Estimated by a model fitted to DFT

Crystal; Functional; Remark; Result
Al(110) [Fm-3m]/Sr2Nb5O9(001) [P4/mmm] interface; ML-estimated r2SCAN+rVV10; -; separation work 1.55 J/m^2
Zr2Si(001) [I4/mcm]/LaZn5(0001) [P6/mmm] interface; ML-estimated r2SCAN+rVV10; -; separation work 3.16 J/m^2
Cd(0001)/antifluorite-type Na2O(111) interface; ML-estimated r2SCAN+rVV10; this method failed a lab check: a work of adhesion's change between two substrates; ideal work of separation (W_sep) 0.49 J/m^2
HfRu(111) [Pm-3m]/SrHg(110) [Pm-3m] interface; ML-estimated r2SCAN+rVV10; -; separation work 2.41 J/m^2